Surrogate-model predictions

When a film of rhombohedral Sb (0001) on cubic TiW (111) [bcc (111)] is calculated with ML-estimated r²SCAN+rVV10, the separation work is 3.1 J/m2.

When a film of orthorhombic BiVO4 (010) on monoclinic InTaO4 (010) is calculated with ML-estimated r²SCAN+rVV10, the separation work is 1.4 J/m2.

We ran ML-estimated r²SCAN+rVV10 on a film of rhombohedral Y2C (10-14) on pyrochlore La2Zr2O7 (110) (remark: this method failed a lab check: work of separation) and found that its separation work is 1.4 J/m2.

We ran ML-estimated r²SCAN+rVV10 on a film of cubic Laves phase ScNi2 (111) on orthorhombic PtGe2 (110) and found that its separation work is 3.2 J/m2.

We ran ML-estimated r²SCAN+rVV10 on a film of cubic InSb (110) on cubic Rb2Se (110) and found that its separation work is 0.5 J/m2.

We ran ML-estimated r²SCAN+rVV10 on Fm-3m Cu(100) on C2/m ZnV2O6(10-1) (remark: this method failed a lab check: work of separation) and found that its separation work is 1.2 J/m2.

We ran ML-estimated r²SCAN+rVV10 on a film of cubic K2Pt (110) on cubic ScNiSb (110) and found that its separation work is 1.4 J/m2.

We ran ML-estimated r²SCAN+rVV10 on In(101) on WSi2(110) (molybdenum disilicide structure) (remark: this method has passed no lab check, and failed one on pairs that react) and found that its ideal work of separation (W_sep) is 1.8 J/m2.

We ran ML-estimated r²SCAN+rVV10 on a film of cubic LaMg (100) on hexagonal LaGa2 (10-12) and found that its separation work is 2.1 J/m2.

When a film of tetragonal MoO2 (101) on orthorhombic Zr3AlN (001) is calculated with ML-estimated r²SCAN+rVV10, the separation work is 3.3 J/m2.

We ran ML-estimated r²SCAN+rVV10 on a film of tetragonal ZrAl3 (001) on PbFCl-type LaSF (101) (remark: this method failed a lab check: work of separation) and found that its separation work is 1.2 J/m2.

We ran ML-estimated r²SCAN+rVV10 on P63/mmc Ti2AlC(0001) on P42/mnm Ti2N(110) and found that its separation work is 3.4 J/m2.

When a film of orthorhombic SrSnO3 (001) on orthorhombic LaScO3 (001) is calculated with ML-estimated r²SCAN+rVV10, the separation work is 3.1 J/m2.

When P4/mmm MnPt(001) on P-6m2 NbN(10-10) is calculated with ML-estimated r²SCAN+rVV10, the separation work is 3.6 J/m2.

We ran ML-estimated r²SCAN+rVV10 on a film of fcc Au (111) on mullite-type Bi2Al4O9 (010) (remark: this method failed a lab check: work of separation) and found that its separation work is 0.4 J/m2.

We ran ML-estimated r²SCAN+rVV10 on a film of NaCl-type NdTe (100) on orthorhombic BiF3 (010) (remark: this method failed a lab check: work of separation) and found that its separation work is 1 J/m2.

We ran ML-estimated r²SCAN+rVV10 on a film of hexagonal Ti (10-10) on CrB-type TaB (111) and found that its separation work is 5 J/m2.

We ran ML-estimated r²SCAN+rVV10 on a film of hexagonal perovskite Ba5Nb4O15 (0001) on β-K2SO4 (100) and found that its separation work is 0.7 J/m2.

When a film of monoclinic TaS3 (10-1) on monoclinic PrCuS2 (001) is calculated with ML-estimated r²SCAN+rVV10 (remark: this method failed a lab check: work of separation), the separation work is 0.4 J/m2.

When a film of bcc V (111) on hexagonal MoS2 (0001) is calculated with ML-estimated r²SCAN+rVV10 (remark: this method failed a lab check: work of separation), the separation work is 2.2 J/m2.

We ran ML-estimated r²SCAN+rVV10 on a film of bcc K (110) on face-centered cubic Ni (100) and found that its separation work is 1.1 J/m2.

When a film of cubic CoGa (110) on cubic Rb2Se (110) is calculated with ML-estimated r²SCAN+rVV10 (remark: this method failed a lab check: work of separation), the separation work is 0.6 J/m2.

We ran ML-estimated r²SCAN+rVV10 on a film of hexagonal Hf (10-11) on monoclinic SrGa4O7 (110) (remark: this method failed a lab check: work of separation) and found that its separation work is 3 J/m2.

When a film of tetragonal Ti5Te4 (100) on monoclinic TaTe2 (20-1) is calculated with ML-estimated r²SCAN+rVV10, the separation work is 0.4 J/m2.

When P-421c Pd4Se(110) on R-3m Bi4Se3(0001) is calculated with ML-estimated r²SCAN+rVV10, the separation work is 2 J/m2.

We ran ML-estimated r²SCAN+rVV10 on Ca (111) in contact with Ti-terminated 211 MAX-type Ti2GaC (0001) (remark: this method has passed no lab check, and failed one on pairs that react) and found that its ideal work of separation (W_sep) is 2.1 J/m2.

When a film of rhombohedral Bi4Se3 (0001) on rhombohedral Ge4As2Te7 (0001) is calculated with ML-estimated r²SCAN+rVV10 (remark: this method failed a lab check: work of separation), the separation work is 0.4 J/m2.

When Fd-3m HfMo2(111) on R-3c FeBO3(0001) is calculated with ML-estimated r²SCAN+rVV10 (remark: this method failed a lab check: work of separation), the separation work is 3 J/m2.

We ran ML-estimated r²SCAN+rVV10 on a film of cubic TaN (100) on tetragonal Ag2BaGeS4 (001) (remark: this method failed a lab check: work of separation) and found that its separation work is 1 J/m2.

When a film of orthorhombic AuSn4 (010) on rutile IrO2 (110) is calculated with ML-estimated r²SCAN+rVV10, the separation work is 2.3 J/m2.

We ran ML-estimated r²SCAN+rVV10 on a film of cubic LaMg (110) on orthorhombic SrZnO2 (001) (remark: this method failed a lab check: work of separation) and found that its separation work is 1.9 J/m2.

We ran ML-estimated r²SCAN+rVV10 on a film of CrB-type NiB (110) on cubic Ca3BiN (110) (remark: this method failed a lab check: work of separation) and found that its separation work is 2 J/m2.